| crystal | space group | functional | C11 [GPa] |
|---|---|---|---|
| PtMgMnS3 | P-1 | ML-r2SCAN | 102 |